Estimates, from a fitted model

# ML-estimated Debye θ [K]; ML-estimated coefficient of thermal conductivity [W/(m K)]; ML-estimated formation enthalpy [eV/atom]; ML-estimated volume per atom [Å³]
HfZn$_2$P$_2$: 333 4.01 -0.71 18.2
Mn$_7$Ta$_3$: 372 7.3 -0.15 13.3
Mg$_2$In$_2$Te$_2$Se$_3$ (P$\bar{3}$m1, no. 164): 183 1.93 -0.91 28
Zr$_2$Ni$_{0.37}$V$_{0.63}$: 234 5.2 -0.18 19.6
Rb2As3Pt3: 160 9.3 -0.50 25
Bi1.1495La0.0605Te2: 159 1.15 -0.23 34
Y3C4: 514 6.1 -0.44 14.7
ReGe: 332 11.9 -0.08 14.8